Formula	Symmetry	System	Theory	Remark	Result
HfNCl	Ama2	at 300 K	ML-r2SCAN+rVV10	-	lattice thermal conductivity κ_pure of isotopically pure material 9.7 W/mK
In2Se3	Cc	F on Se's site	ML-HSE06	further charges may be stable	ε(+1/0) − Ev 1.34 eV
ZrAl2Si	I-4m2	-	ML-r²SCAN	-	bulk modulus K 119 GPa
AlSiSe3 (2L)	-	-	ML-r2SCAN+rVV10	this method failed a lab check	ideal work of separation 0.246 J m⁻²
melt-quenched amorphous Sb61S18Si15Ge6	-	-	ML-HSE06	a learned potential made the glass	estimated band gap excluding tail states 1.42 eV
YSc3Ag2 intermetallic	Pmc21	neutral V_Y, Y-rich	ML-r²SCAN	-	E_f 2.45 eV
manganese cobalt copper nitride (MnCo2CuN)	P4/mmm	-	ML-r²SCAN	-	shear modulus 90 GPa
melt-quenched amorphous Te50Sb27Si23	-	-	ML-r2SCAN+D3	a learned potential made the glass	estimated band gap excluding tail states 1.13 eV
silver bismuth selenide (AgBiSe2)	R-3m	Ag_Bi	ML-r2SCAN with HSE06 band edges	further charges may be stable	ε(0/-1) − Ev 0.00 eV
La on AlSb(001)	-	-	ML-r²SCAN	-	interface energy per unit area -2.72 J m⁻²
YRh5 on top of 6H-SiC(000-1)	-	-	ML-r²SCAN	-	interface energy per unit area -0.47 J m⁻²
Pd5PtIn6	Cmmm	(110) surface	ML-r2SCAN+rVV10	-	E_vac − EF 4.55 eV
junction between Ba0.5Ca0.5SnO3 and Sr0.5Pb0.5HfO3, strained to KNb0.5Sb0.5O3 (001)	-	-	an ML model of a dielectric-dependent hybrid+SOC	this method failed a lab check	barrier height for holes going from Ba0.5Ca0.5SnO3 to Sr0.5Pb0.5HfO3 -1.59 eV
lithium strontium ruthenium oxide (LiSrRu2O8)	C2/m	(20-1)-oriented surface	ML-r²SCAN	-	surface energy γ 0.30 J m⁻²
In5Ga2Bi5 intermetallic	C2/m	(100)-oriented surface	ML-RPBE	-	RPBE adsorption energy of OH 0.21 eV
Au6Rh2GaNb24Pr	P-31m	-	ML-r²SCAN	-	bulk modulus K 177 GPa
NbCoTi	Pnma	-	ML-r²SCAN	-	estimated bandgap 0.00 eV
melt-quenched amorphous P61As18Ge16Hf5	-	-	ML-r2SCAN+rVV10	a learned potential made the glass	volumetric mass density 3.93 g/cc
Ba2BiSbO6	R-3	Rb on Ba's site	ML-HSE06	further charges may be stable	ε(0/-1) − Ev 0.00 eV
SrMnF5	C2/c	(22-1) surface, from the bulk band edges	ML-HSE06	-	VBM depth below vacuum 8.09 eV
Sb(0001) on MoSi-terminated Mo3Si(001)	-	-	ML-r2SCAN+rVV10	this method failed a lab check	work of separation W_sep 1.75 J m⁻²
magnesium tungsten nitride (Mg3WN4)	C2/m	(100)-oriented surface	ML-r²SCAN	-	VBM depth below vacuum 4.76 eV
Ir(111) on ZrN(110)	-	-	ML-r2SCAN+rVV10	this method failed a lab check	work of separation W_sep 4.14 J m⁻²
TaZn3	P21/c	-	ML-PBEsol+SOC	-	intrinsic resistivity at 300 K 24.2 μΩ-cm